Machine-learning estimates, not calculations

| Compound | Symmetry | System | Theory | Result |
|---|---|---|---|---|
| 4H-SiC | P63mc | Mn on Si's site next to interstitial Cr | ML-estimated HSE06 | Eb for (Mn_Si–Cr_i)• formed from Mn_Si× + Cr_i• (energy released on pairing) 1.68 eV |
| magnesia | Fm-3m, no. 225 | Ti_Mg-La_Mg pair | ML-predicted HSE06 | Eb for (La_Mg–Ti_Mg)••• formed from La_Mg• + Ti_Mg•• (energy released on pairing) -0.73 eV |
| HfO2 | Pca21 | C on O's site next to Te on O's site | estimated HSE06 | Eb for (C_O–Te_O)•••• formed from C_O•••• + Te_O× (energy released on pairing) 1.47 eV |
| ordered Hf0.5Zr0.5O2 | Pc, no. 7 | Cu_i-V_O pair, alloy with ordered site occupancy | estimated HSE06 | Eb for (V_O–Cu_i)′ formed from V_O× + Cu_i′ (energy released on pairing) 1.38 eV |
| β-gallia | - | V_Ga-C_Ga pair | ML-HSE06 | Eb for neutral defects (energy released on pairing) 4.13 eV |
| zincblende cadmium telluride | - | V_Te-I_Te pair | ML-HSE06 | Eb for EF at midgap (energy released on pairing) -0.44 eV |
| beta-silicon nitride | - | Sr_Si-C_Si pair | ML-HSE06 | Eb for (C_Si–Sr_Si)′ formed from C_Si× + Sr_Si′ (energy released on pairing) 1.75 eV |
| bixbyite In2O3 | Ia-3 | S on O's site next to interstitial C | ML-predicted HSE06 | Eb for (S_O–C_i)•••• formed from S_O× + C_i•••• (energy released on pairing) 0.22 eV |
| sphalerite (zinc(II) sulfide) | - | Li_i-Cl_i pair | ML-estimated HSE06 | Eb for (Cl_i–Li_i)× formed from Cl_i′ + Li_i• (energy released on pairing) 0.81 eV |
| alpha-SnO | P4/nmm | Cu on Sn's site next to Ge on Sn's site | ML-estimated HSE06 | Eb for (Cu_Sn–Ge_Sn)× formed from Cu_Sn× + Ge_Sn× (energy released on pairing) 0.14 eV |
| c-silicon | - | B_Si-Ag_Si pair | ML-estimated HSE06 | Eb for neutral defects (energy released on pairing) 0.8 eV |
| wurtzite gallium(III) nitride | P63mc, no. 186 | Nb_Ga-Al_Ga pair | ML-HSE06 | Eb for EF at midgap (energy released on pairing) 0 eV |
| alpha-quartz SiO2 | P3221 | Cu on Si's site next to interstitial N | surrogate HSE06 | Eb for neutral defects (energy released on pairing) 4.38 eV |
| wurtzite AlN | P63mc | Sn on Al's site next to interstitial H | ML-HSE06 | Eb for (Sn_Al–H_i)•• formed from Sn_Al• + H_i• (energy released on pairing) -0.52 eV |
| zirconium orthosilicate | I41/amd, no. 141 | La_Zr-Cd_Zr pair | ML-predicted HSE06 | Eb for EF at midgap (energy released on pairing) -0.49 eV |
| theta-aluminium oxide | - | H_i-C_i pair | surrogate HSE06 | Eb for (C_i–H_i)′′′ formed from C_i′′ + H_i′ (energy released on pairing) -0.32 eV |
| IGZO | P2/m, no. 10 | W_In-Re_In pair, alloy with ordered site occupancy | ML-predicted HSE06 | Eb for (Re_In–W_In)••••• formed from Re_In•• + W_In••• (energy released on pairing) -1.46 eV |
| h-boron nitride | - | Na_B-Fe_B pair | ML-HSE06 | Eb for (Fe_B–Na_B)× formed from Fe_B× + Na_B× (energy released on pairing) 1.44 eV |
| Si2N2O | Cmc21 | Na on Si's site next to Nb on Si's site | surrogate HSE06 | Eb for neutral defects (energy released on pairing) 3.52 eV |
| zincblende indium(III) phosphide | - | complex formed by vanadium at an interstitial site and indium-site aluminum | ML-HSE06 | Eb for (Al_In–vanadium_i)• formed from Al_In× + vanadium_i• (energy released on pairing) 0.17 eV |
| dicopper oxide | Pn-3m, no. 224 | Mn_Cu-Lu_Cu pair | ML-estimated HSE06 | Eb for neutral defects (energy released on pairing) 0 eV |
| cubic gallium(III) phosphide | - | Cd_Ga-Ag_Ga pair | ML-estimated HSE06 | Eb for (Ag_Ga–Cd_Ga)× formed from Ag_Ga× + Cd_Ga′ + h⁺ (energy released on pairing) 0.27 eV |
| m-zirconium oxide | - | Cl_O-Ba_Zr pair | ML-HSE06 | Eb for neutral defects (energy released on pairing) 4.01 eV |
| C | Fd-3m | N on C's site next to Zr on C's site | ML-predicted HSE06 | Eb for (N_C–Zr_C)′ formed from N_C′ + Zr_C× (energy released on pairing) 2.65 eV |
| α-quartz GeO2 | P3121 | Ni on Ge's site next to Ti on Ge's site | ML-estimated HSE06 | Eb for EF at the CBM (energy released on pairing) 0.21 eV |
| zincblende Si0.5Ge0.5 | - | complex formed by vanadium at an interstitial site and germanium-site phosphorus, alloy with ordered site occupancy | ML-HSE06 | Eb for neutral defects (energy released on pairing) 0.54 eV |
| CuAu-I ordered In0.5Ga0.5As | - | Ta_Ga-Cd_Ga pair, alloy with ordered site occupancy | ML-HSE06 | Eb for neutral defects (energy released on pairing) 0.95 eV |
| diamond-cubic germanium | - | Li_i-Cl_Ge pair | estimated HSE06 | Eb for (Cl_Ge–Li_i)• formed from Cl_Ge× + Li_i• (energy released on pairing) 0.65 eV |
| rutile TiO2 | P42/mnm | vacancy of O next to interstitial Fe | surrogate HSE06 | Eb for Fermi level at the host's own trapped hole's level (energy released on pairing) 0.07 eV |
| tungstenite (tungsten disulphide) | P63/mmc, no. 194 | Ti_W-C_S pair | ML-HSE06 | Eb for (C_S–Ti_W)′ formed from C_S× + Ti_W′ (energy released on pairing) 0.2 eV |
| hexagonal lanthanum(III) oxide | - | Sr_La-Sn_La pair | ML-estimated HSE06 | Eb for neutral defects (energy released on pairing) 3.98 eV |